Machine-learning estimates, not calculations

ML-predicted hybrid DFT (HSE06) run on monoclinic hafnia, B–B complex (B_Hf–B_Hf) (remark: shallow levels aren't counted) finished: donor level (+/0) above Ev = 0.92 eV
ML-hybrid DFT (HSE06) run on α-quartz silicon dioxide [P3₂21, no. 154], Ge–Y complex (Ge_Si–Y_Si) (remark: shallow levels aren't counted) finished: donor level (+/0) above Ev = 0.97 eV